Compound, Symmetry, Method, Mass density [g/cm³]
Ca13Cs9S3 (calcium cesium sulfide), "R3, no. 146", ML-r2SCANh, 2.22
Cs2AlF5, Pmn21, ML-r2SCAN meta-GGA, 4.16
UNi4Pt intermetallic, "F-43m, no. 216", ML-r2SCAN meta-GGA, 13.9
Sr2CaSnSe4 (strontium calcium tin selenide), "P2/m, no. 10", ML-r2SCAN+rVV10, 4.72